Estimated by a model fitted to DFT

When Ni in interstitial configuration [+3] in HfO2 (polar orthorhombic) is calculated with ML-HSE06, the energy barrier for diffusion (excluding formation) is 2.9 eV.